{"compound": "FePt9Ga2", "space_group": "P4/mmm", "method": "ML-r²SCAN", "plasma energy [eV]": 3.7}
{"compound": "V6Zn3Cr6GaP4", "space_group": "P4/mmm", "method": "ML-r²SCAN", "plasma energy [eV]": 2.1}
{"compound": "orthorhombic TiNb4", "space_group": "Fmmm, no. 69", "method": "ML-r²SCAN", "plasma energy [eV]": 6.2}
{"compound": "monoclinic Mg2ZnInGa", "space_group": "P21/m, no. 11", "method": "ML-r²SCAN", "plasma energy [eV]": 5.7}
{"compound": "tetragonal Hf4MoPd", "space_group": "P4/mmm, no. 123", "method": "ML-r²SCAN", "plasma energy [eV]": 4.3}
{"compound": "orthorhombic ScHfZr4", "space_group": "Immm, no. 71", "method": "ML-r²SCAN", "plasma energy [eV]": 3.2}
{"compound": "Cu2Mo3Pd9WAu", "space_group": "P4/mmm", "method": "ML-r²SCAN", "plasma energy [eV]": 4.8}
{"compound": "orthorhombic CoPd2Se2", "space_group": "Ibam, no. 72", "method": "ML-r²SCAN", "plasma energy [eV]": 2.6}
{"compound": "orthorhombic CaNiPd", "space_group": "Imma, no. 74", "method": "ML-r²SCAN", "plasma energy [eV]": 3.5}
{"compound": "trigonal Pd2AlGa2", "space_group": "P-3m1, no. 164", "method": "ML-r²SCAN", "plasma energy [eV]": 5.9}
{"compound": "TaMnRhP", "space_group": "F-43m", "method": "ML-r²SCAN", "plasma energy [eV]": 1.4}
{"compound": "trigonal Ca2MgAg3", "space_group": "P-3m1, no. 164", "method": "ML-r²SCAN", "plasma energy [eV]": 5.3}
{"compound": "tetragonal Sc2SbSe", "space_group": "P4/mmm, no. 123", "method": "ML-r2SCAN+rVV10", "plasma energy [eV]": 4.2}
{"compound": "hexagonal La3Ga3Pd2Pt", "space_group": "P-62m, no. 189", "method": "ML-r²SCAN", "plasma energy [eV]": 3.3}
{"compound": "orthorhombic AlCr2B4", "space_group": "Immm, no. 71", "method": "ML-r²SCAN", "plasma energy [eV]": 2.4}
{"compound": "tetragonal ErMn2Pd5", "space_group": "I4/mmm, no. 139", "method": "ML-r²SCAN", "plasma energy [eV]": 3.4}